| compound | space group | method | reflectance at a wavelength of 650 nm [%] |
|---|---|---|---|
| MnGa<sub>2</sub> | Pnma | ML-r2SCAN | 56.0 |
| La<sub>2</sub>Ti<sub>3</sub>Cu<sub>2</sub>Ru | P-3m1 | ML-r2SCAN | 58.8 |
| Mn<sub>5</sub>Fe<sub>4</sub>Pt | P4/mmm | ML-r2SCAN | 58.1 |
| Fe<sub>2</sub>CuAl<sub>3</sub> | P4/mmm | ML-r2SCAN | 55.9 |
| Y<sub>2</sub>Ni<sub>3</sub>RhGa<sub>4</sub> | P-4m2 | ML-r2SCAN | 59.8 |
| Ag2CrSi | F-43m | ML-r2SCAN | 49.4 |
| Mg<sub>4</sub>Nb<sub>5</sub>Sn | P4/mmm | ML-r2SCAN | 57.9 |
| La2Pt4ZnSi3 | P-4m2 | ML-r2SCAN | 49.3 |
| Zr<sub>6</sub>ScRh<sub>5</sub> | Immm | ML-r2SCAN | 61.1 |
| Y<sub>3</sub>Pd<sub>2</sub>Ga<sub>4</sub> | C2/m | ML-r2SCAN | 59.9 |
| ErGa<sub>2</sub> | I4/mmm | ML-r2SCAN | 54.8 |
| Sr3Ir4Sb4 | Immm | ML-r2SCAN+rVV10 | 49.0 |
| Ba4In3 | Immm | ML-r2SCAN | 54.6 |
| Nb<sub>2</sub>PdPt | P4/mmm | ML-r2SCAN | 69.2 |
| CeB<sub>2</sub>C | Pbam | ML-r2SCAN | 46.3 |
| InBiTe<sub>2</sub> | I4/mcm | ML-r2SCAN+rVV10 | 54.6 |